Learned estimates of DFT results for real and hypothetical materials (not first-principles results).

ML-RPBE run on (11-23) BiAlO3 surface in #148 finished: Ead of O using RPBE = 2.7 eV